Q: What does an ML model of a learned potential give for amorphous silicon lanthanum tantalum oxide (La/(Si+La+Ta) = 0.4, Ta/(Si+La+Ta) = 0.08)?
A: The density is 4.5 g cm⁻³.

Q: What does an ML model of a learned potential give for amorphous silicon aluminum magnesium oxide (Al/(Si+Al+Mg) = 0.32, Mg/(Si+Al+Mg) = 0.16)?
A: The density is 2.5 g cm⁻³.